compound  space group  system  theory  remark  result
melt-quenched amorphous (ZnO)$_{0.737}$(In$_{2}$O$_{3}$)$_{0.117}$(SnO$_{2}$)$_{0.089}$(ZrO$_{2}$)$_{0.056}$  -  -  ML-r2SCAN meta-GGA  a learned potential made the glass  static dielectric constant 14.7
copper gallium oxide Cu$_{5}$GaO$_{4}$  C2  (10-1) slab, from the bulk band edges  ML-r2SCAN meta-GGA  -  ionization potential 4.99 eV